Surrogate-model predictions

ML-estimated r2SCAN+rVV10 predicts that Pmmn Cu3Al(100) on Pm-3m NdZn(110) has a work of separation of 2.5 J/m^2.
ML-estimated r2SCAN+rVV10 predicts that tetragonal HfO2(101) with a hexagonal InN(0001)B overlayer has a work of separation of 2.7 J/m^2.
ML-estimated r2SCAN+rVV10 gives cubic AuZn(110) with a TiSi2(001) (Cmcm) overlayer a work of separation of 2.1 J/m^2.
ML-estimated r2SCAN+rVV10 gives rhombohedral NaYS2(0001) with a hexagonal Tc(0001) overlayer (remark: this method failed a lab check: work of separation) a work of separation of 0.5 J/m^2.
ML-estimated r2SCAN+rVV10 predicts that Fm-3m MnS(100) on Pna21 MgSiN2(100) has a work of separation of 1.2 J/m^2.
ML-estimated r2SCAN+rVV10 predicts that cubic CdSe(100) with an α-Ti3SiC2(10-12) overlayer (remark: this method failed a lab check: work of separation) has a work of separation of 1.2 J/m^2.
ML-estimated r2SCAN+rVV10 predicts that ε-GaSe(0001) with a cubic BP(111)A overlayer has a work of separation of 0.3 J/m^2.
ML-estimated r2SCAN+rVV10 predicts that L12 VIr3(110) with a B2 TiRe(100) overlayer has a work of separation of 5.7 J/m^2.
ML-estimated r2SCAN+rVV10 gives trigonal CaO2H2(0001) with a hexagonal WS2(0001) overlayer a work of separation of 0.3 J/m^2.
ML-estimated r2SCAN+rVV10 predicts that orthorhombic Cu3Ge(100) with a tetragonal FeNi(101) overlayer has a work of separation of 3.7 J/m^2.
ML-estimated r2SCAN+rVV10 gives rhombohedral SrCN2(11-20) with a trigonal ZrS2(0001) overlayer a work of separation of 0.4 J/m^2.
ML-estimated r2SCAN+rVV10 predicts that CsCl-type TlCl(110) with a trigonal Ni2In3(01-11) overlayer (remark: this method failed a lab check: work of separation) has a work of separation of 0.6 J/m^2.
ML-estimated r2SCAN+rVV10 predicts that F-43m ZnS(100) on P21/m Bi2In4S9(001) has a work of separation of 0.6 J/m^2.
ML-estimated r2SCAN+rVV10 predicts that Pm-3m TiRe(100) on R-3m RbNdS2(0001) (remark: this method failed a lab check: work of separation) has a work of separation of 0.5 J/m^2.
ML-estimated r2SCAN+rVV10 gives tetragonal Li2CN2(100) with a monoclinic NbAs2(20-1) overlayer (remark: this method failed a lab check: work of separation) a work of separation of 0.5 J/m^2.
ML-estimated r2SCAN+rVV10 predicts that cubic Rb2O(110) with a tetragonal HfH2(101) overlayer (remark: this method failed a lab check: work of separation) has a work of separation of 1.1 J/m^2.
ML-estimated r2SCAN+rVV10 predicts that P213 PdGa(100) on Pnma Pd3B(110) has a work of separation of 3 J/m^2.
ML-estimated r2SCAN+rVV10 gives Fd-3m YPt2(111) on Pm-3m TmIn3(100) a work of separation of 3 J/m^2.
ML-estimated r2SCAN+rVV10 predicts that P63/mcm Zr5Si3(0001) on R-3c Al2O3(0001) (remark: this method failed a lab check: work of separation) has a work of separation of 2.6 J/m^2.
ML-estimated r2SCAN+rVV10 predicts that tetragonal CuGaS2(101) with a hexagonal CaP(10-10) overlayer has a work of separation of 1.1 J/m^2.
ML-estimated r2SCAN+rVV10 gives P-3m1 CaCd2P2(0001) on P-3m1 SrMg2Bi2(0001) a work of separation of 1 J/m^2.
ML-estimated r2SCAN+rVV10 predicts that Cmc21 Si2N2O(110) on P3121 BeF2(10-10) has a work of separation of 2.7 J/m^2.
ML-estimated r2SCAN+rVV10 gives P6/mmm HfB2(0001) on P21/c MoO2(10-1) a work of separation of 4 J/m^2.
ML-estimated r2SCAN+rVV10 predicts that P63/mmc Tl(0001) on F-43m ZnTe(110) (remark: this method failed a lab check: work of separation) has a work of separation of 0.4 J/m^2.